| Formula | Space group | Functional | Remark | Result |
|---|---|---|---|---|
| Ag(111) [Fm3̄m]/Pt₃Te₄(0001) [R3̄m] interface | - | ML-r2SCAN+rVV10 | this method failed a lab check | work of interfacial separation 1.2 J m-2 |
| Ta(110) [Im3̄m]/ScNbO₄(010) [P2/c] | - | ML-r2SCAN+rVV10 with HSE06 band edges | this method failed a lab check | barrier height ΦBn 0.8 eV |
| Ba4Pd | P2/m | ML-r2SCAN+rVV10 | - | shear modulus μ 6 GPa |
| orthorhombic Hf₃GeO₈ | Immm | ML-r2SCAN meta-GGA | - | shear modulus μ 107 GPa |
| crystalline WN–a-ZrO₂ interface, interfacial oxygen 4.5 nm⁻² | - | ML-r2SCAN meta-GGA | a learned potential made the glass; this method failed a lab check | WF_eff 4.6 eV |
| tetragonal YNiP₂ | I4̄m2 | ML-r2SCAN meta-GGA | - | B0 125 GPa |
| rhombohedral Sc₄Ru₂ZnGa | R3̄m | ML-r2SCAN meta-GGA | - | shear modulus μ 45 GPa |
| orthorhombic BiMnSbS₄ | Cmc2₁ | ML-r2SCAN+rVV10 | without LO-TO splitting | highest Γ-point phonon frequency 321 cm⁻¹ |
| Sn₀.₂₄Ge₀.₄₆Se₀.₃ glass | - | ML-r2SCAN with HSE06's shift | a learned potential made the glass; this method failed a lab check | estimated Tauc bandgap Eg 0.4 eV |
| monoclinic Be₂Ti₃O₈ | C2/m | ML-HSE06 hybrid DFT | - | estimated band gap 3.7 eV |
| hexagonal La₆Cr₃InSn₂ | P6̄2m | ML-r2SCAN meta-GGA | - | estimated band gap 0.0 eV |
| Ga4TeSe3 | P3m1 | ML-r2SCAN and r2SCAN+rVV10 | - | static dielectric constant κ 9 |
| NaSbO₃/La₀.₅Y₀.₅LuO₃ heterostructure (substrate: Sr₀.₅Ca₀.₅HfO₃(001)) | - | an ML model of a dielectric-dependent hybrid with spin–orbit coupling | this method failed a lab check | conduction band discontinuity ΔEc (positive if higher in La₀.₅Y₀.₅LuO₃) 3.9 eV |
| amorphous Al41Si35Y20Ca4 oxide | - | ML-r2SCAN+rVV10 | a learned potential made the glass | per-atom formation energy -3.3 eV per atom |
| triclinic Ca₂U₄Br₅Cl₁₅O₄ | P1̄ | ML-r2SCAN+rVV10 | - | B0 14 GPa |
| SrZrIn2 | I4/mmm | ML-r2SCAN+rVV10 | - | B0 53 GPa |